Output of a DFT surrogate for known or invented materials.

crystal & method & remark & hole barrier height [eV] \\
\hline
ScAg4 on GaN (10-10) & ML-r2SCAN with HSE06 band edges & this method failed a lab check & 2.5 \\